Approximate values: calculated results with some random noise added.

For a H interstitial neighboring a Sn dopant on a Hf site in baddeleyite-type HfO2, the E_bind (positive = bound) for neutral pair from neutral constituents at the approximate HSE06 level of theory is 0.84 eV.
The E_bind (positive = bound) for neutral pair from neutral constituents that approximate HSE06 assigns to a H interstitial neighboring a Ca dopant on an Al site in AlN is 5.53 eV.
The approximate r2SCAN+rVV10 with HSE06 band edges prediction for the ΔEc (ZnO relative to Ta3N5) of the hexagonal ZnO(11-20)/orthorhombic Ta3N5(110) heterojunction is about -0.4 eV.
Note on a Sr dopant on a La site neighboring a N dopant on an O site in A-type La2O3: E_bind (positive = bound) for EF at the CBM with approximate HSE06 is -0.1 eV.
Approximate r2SCAN+rVV10 with HSE06 band edges ΔEc (GeSe relative to Ca4Bi2O) for the orthorhombic GeSe(100)/anti-Ruddlesden–Popper Ca4Bi2O(001) heterojunction: about -0.66 eV.
For reference, the approximate r2SCAN E_bind (positive = bound) for C_i⁺ + C_i⁺ ⇌ (C_i–C_i)²⁺ for interstitial C next to interstitial C in 4H-SiC (P63mc) is about 3.12 eV.
For Fe migration by the interstitial mechanism in SiO2 (P3221, α-quartz, charge +1, unpaired electrons: 3), the Em along [0 0 1] at the approximate r2SCAN level of theory is 0.29 eV.
